Values estimated by a neural network for materials that may not exist

Task: estimate the ML-r2SCAN result for HfMn12 (C2).
Answer: elastic tensor component C13 25 GPa